Neither calculated nor measured, every value below is a machine-learned model's estimate of what the named method would find. Some random noise has been added.

In this work, the segregation energy (energy change on moving the dopant from inside the semiconductor to its most stable interface site) for one C atom in an interstitial position at an interface site in the Gd5Si3/Ge(111) stack (remark: an idealized interface) at the ML-predicted DFT-r2SCAN level is -3.2 eV.
For a system consisting of Al substituting for Si where La5Si3 meets SiGe(001) (remark: an idealized interface), the ML-predicted DFT-r2SCAN segregation energy (minimum dopant energy over interface sites minus its energy within the semiconductor) is -0.94 eV.
For a system consisting of the Ru interstitial at the junction of Pb (fcc) and Si(110) (remark: an idealized interface), the ML-predicted DFT-r2SCAN energy of segregation (dopant at the optimal interface site minus dopant in the semiconductor) is -1.11 eV.
Next is the complex formed by Al-site Ga and interstitial S in alpha-Al2O3 (No. 167), where ML-predicted DFT-HSE06 puts the binding energy for neutral defects (positive if bound) at 0.7 eV.
This section concerns a vacancy decorated with one In on adjacent substitutional sites in diamond-cubic Ge (Fd-3m) with an extra Ti atom between lattice sites attached, whose trap binding energy (last interstitial only, all species neutral, positive if trapped) in ML-predicted DFT-HSE06 is 2.3 eV.
Checked the ML-predicted r2SCAN+rVV10 work of adhesion (energy per area to part the interface into relaxed surfaces, leaving the impurity where the energy is lower) for Sb(0001)/TaSi2(10-11) with 1.0e15 Al atoms per square centimetre between film and substrate (remark: this method has passed no lab check, and failed one on pairs that react) and got 0.9 J/m2.
Property: dopant segregation energy (positive if the dopant prefers the semiconductor interior to every interface site); system: an extra Na atom between lattice sites at the plane of contact between Y2O3 and SiGe(001) (remark: an idealized interface; a learned potential made the glass); ML-predicted DFT-r2SCAN value: about -2.5 eV.
Next is an interstitial S atom adjacent to an interstitial vanadium atom in rutile tin dioxide, where ML-predicted DFT-HSE06 puts the binding energy (isolated defects minus complex) for neutral pair from neutral constituents at 1.95 eV.
ML-predicted DFT-HSE06 | a vacancy of Sr next to In on Ti's site in tetragonal SrTiO3 (I4/mcm) | complex binding energy for neutral pair from neutral constituents (energy released on pairing) | about -0.8 eV
Property: binding energy Eb (energy cost of separating the pair) for neutral defects; system: Br on S's site next to Fe on Zn's site in zinc-blende ZnS (F-43m); ML-predicted DFT-HSE06 value: 1.1 eV.
In ML-predicted DFT-r2SCAN, the dopant segregation energy associated with Na at an interstitial site placed at the TaNi2-on-Ge(111) interface (remark: an idealized interface) is -1.1 eV.
Note that the ML-predicted DFT-r2SCAN bulk-to-interface transfer energy (dopant energy at the best interface site minus that in the semiconductor) for As substituting for Si in the interfacial region of WGe2/Si(111) (remark: an idealized interface) is -0.7 eV.
If you need the binding energy (positive if they attract) (between neutral defects) for Cr at an interstitial site adjacent to a substitutional S impurity at the As site in AlAs (aluminum arsenide), ML-predicted DFT-HSE06 gives about 0.5 eV.
In ML-predicted DFT-r2SCAN, the interfacial segregation energy associated with an interstitial H atom at the TiIr (relaxed from COD 1523519)/Si(110) interface (remark: an idealized interface) is -1.03 eV.
ML-predicted DFT-r2SCAN predicts the interfacial segregation energy (energy at the preferred interface site, taking the semiconductor interior as zero) for an extra Fe atom between lattice sites at the interface between Al2O3 and Si(001) (remark: an idealized interface; a learned potential made the glass) to be -0.02 eV.
According to ML-predicted DFT-HSE06, the neutral binding energy (referenced to the two isolated neutral defects, positive if pairing is favoured) for Sn occupying one Mo site next to an added H atom on top of the layer in MoSe2 monolayer equals about 1.2 eV.
For a system consisting of the NiAl(110)/Mo2C(111) junction incorporating H at a coverage of 1/4 ML (remark: this method has passed no lab check, and failed one on pairs that react), the ML-predicted r2SCAN+rVV10 work of adhesion (energy per area to part the interface into relaxed surfaces, leaving the impurity where the energy is lower) is 2.3 J/m2.
If you need the binding energy for neutral pair from neutral constituents (energy released on pairing) for the Ni_Al–Naᵢ pair in zinc-blende AlAs (F4̄3m), ML-predicted DFT-HSE06 gives 0.74 eV.
